# Machine-learning estimates for known or invented materials (not simulated directly)

Cs4KVWO4F8 [Pmm2] | ML-r2SCAN meta-GGA | electron effective mass m*: 19 m0
Ca2Br3F13(100) [#2] | ML-r2SCAN meta-GGA | valence band maximum below the vacuum level: 8.0 eV